Machine-learning estimates, not calculations

## HfZrO4 (Pc), nearest-neighbour configuration of the Ta_Zr substitutional defect and Ga occupying one Hf site, an ordered alloy
surrogate HSE06 results
remark: shallow levels aren't counted
position of the -1/-2 level above the VBM: 5.14 eV

## SiC, Bi in interstitial configuration with charge +1, 3C
surrogate HSE06 results
migration barrier: 2.51 eV